A fitted model's guesses for real and hypothetical materials (not calculations):

ML-r2SCAN+rVV10 gives ErSb (100) [Fm-3m] on BaO2 (001) [I4/mmm] a minimum distance across the interface d_min of 2.07 angstrom.
ML-r2SCAN+rVV10 gives Fe (111) [Im-3m] on Sc2C (0001) [P-3m1] a minimum distance across the interface d_min of 2.52 angstrom.
ML-r2SCAN+rVV10 predicts that Bi2MoO6 (100) [Pca2_1] on HfSi2 (010) [Cmcm] has a minimum distance across the interface d_min of 1.95 angstrom.
ML-r2SCAN+rVV10 predicts that RbBr (100) [Fm-3m] on CaI2 (0001) [P-3m1] has a minimum distance across the interface d_min of 3.79 angstrom.
ML-r2SCAN+rVV10 gives Rb2PtS2 (011) [Immm] on BaZrN2 (001) [P4/nmm] a minimum distance across the interface d_min of 2.89 angstrom.
ML-r2SCAN+rVV10 predicts that SrTiN2 (001) [P4/nmm] on NbSb2 (10-1) [C2/m] has a minimum distance across the interface d_min of 3.08 angstrom.
ML-r2SCAN+rVV10 gives GeO2 (10-10) [P3_121] on La2Zr2O7 (110) [Fd-3m] a minimum distance across the interface d_min of 1.75 angstrom.
ML-r2SCAN+rVV10 gives MgV2O6 (001) [C2/m] on Ga2O3 (10-11) [R-3c] a minimum distance across the interface d_min of 1.84 angstrom.
ML-r2SCAN+rVV10 gives Ga2O3 (100) [C2/m] on InGaN2 (010) [Pmc2_1] [wurtzite (10-10)] a minimum distance across the interface d_min of 2.00 angstrom.
ML-r2SCAN+rVV10 predicts that Fm-3m Au(110) on Fm-3m YSe(100) has a minimum distance across the interface d_min of 2.79 angstrom.
ML-r2SCAN+rVV10 predicts that Mo (111) [Im-3m] on CaZn2Sb2 (0001) [P-3m1] has a minimum distance across the interface d_min of 2.63 angstrom.
ML-r2SCAN+rVV10 predicts that BaAgSb (10-10) [P6_3/mmc] on SnSe (010) [Cmcm] has a minimum distance across the interface d_min of 2.71 angstrom.
ML-r2SCAN+rVV10 predicts that NiTe2 (0001) [P-3m1] on Cu (111) [Fm-3m], coincidence cell 3 has a minimum distance across the interface d_min of 2.52 angstrom.
ML-r2SCAN+rVV10 predicts that P42/mnm ZnF2(100) on Cmcm YSi(001) has a minimum distance across the interface d_min of 2.07 angstrom.
ML-r2SCAN+rVV10 gives CdBr2 (0001) [P6_3mc] on MgV2O6 (001) [C2/m] a minimum distance across the interface d_min of 3.14 angstrom.
ML-r2SCAN+rVV10 gives CuAl2 (101) [I4/mcm] on AlN (0001)A [P6_3mc] a minimum distance across the interface d_min of 1.85 angstrom.
ML-r2SCAN+rVV10 predicts that C (100) [Fd-3m] on Bi2MoO6 (100) [Pca2_1] has a minimum distance across the interface d_min of 1.36 angstrom.
ML-r2SCAN+rVV10 gives Li (111) [Im-3m] on Ba3P2O8 (0001) [R-3m] a minimum distance across the interface d_min of 1.99 angstrom.
ML-r2SCAN+rVV10 gives Hf (10-10) [P6_3/mmc] on BiVO4 (11-1) [C2/c] a minimum distance across the interface d_min of 2.00 angstrom.
ML-r2SCAN+rVV10 predicts that P-3m1 PtSe2(0001) on Cmcm CrB(021) has a minimum distance across the interface d_min of 2.12 angstrom.
ML-r2SCAN+rVV10 predicts that CaMg2Bi2 (0001) [P-3m1] on BaMg2As2 (0001) [P-3m1] has a minimum distance across the interface d_min of 2.71 angstrom.
ML-r2SCAN+rVV10 gives CdS (11-20) [P6_3mc] on SiC (110) [F-43m] a minimum distance across the interface d_min of 2.07 angstrom.
ML-r2SCAN+rVV10 predicts that C2/m NbTe2(20-1) on P21/m Ir4Si5(001) has a minimum distance across the interface d_min of 2.61 angstrom.
ML-r2SCAN+rVV10 gives TaRu (101) [P4/mmm] on BaSnO3 (110) [Pm-3m], coincidence cell 2 a minimum distance across the interface d_min of 1.91 angstrom.
ML-r2SCAN+rVV10 gives Pm-3m SrTiO3(110) on Pa-3 RuS2(100) a minimum distance across the interface d_min of 2.18 angstrom.
ML-r2SCAN+rVV10 predicts that Pnma LaAsTe(101) on F-43m BAs(110) has a minimum distance across the interface d_min of 2.30 angstrom.
ML-r2SCAN+rVV10 predicts that Pm-3m KZnF3(100) on R-3m CaCN2(01-12) has a minimum distance across the interface d_min of 1.98 angstrom.
ML-r2SCAN+rVV10 gives HfSi2 (021) [Cmcm] on PbS (100) [Fm-3m] a minimum distance across the interface d_min of 2.24 angstrom.
ML-r2SCAN+rVV10 predicts that Fd-3m TiW(110) [bcc (110)] on I-42d CuAlS2(101), fit 2 has a minimum distance across the interface d_min of 2.37 angstrom.
ML-r2SCAN+rVV10 gives C (111) [Fd-3m] on Ta3N5 (001) [Cmcm] a minimum distance across the interface d_min of 1.51 angstrom.
ML-r2SCAN+rVV10 gives Ti2GaN (0001) [P6_3/mmc] on BaCl2 (100) [Pnma] a minimum distance across the interface d_min of 2.46 angstrom.
ML-r2SCAN+rVV10 predicts that WB (001) [I4_1/amd] on Ca2SnO4 (010) [Pbam] has a minimum distance across the interface d_min of 1.76 angstrom.